amorphous Pr0.9Ti0.1S0.94N0.4 on 4H-SiC by ML-r2SCAN with hybrid band edges (remark: a learned potential made the glass; this method failed a lab check; 4f levels left out) => electron barrier -0.3 eV
amorphous Hf0.6Sc0.4O1.8 on monolayer WSe2 by ML-r2SCAN with hybrid band edges (remark: a learned potential made the glass; this method failed a lab check) => electron barrier 1.8 eV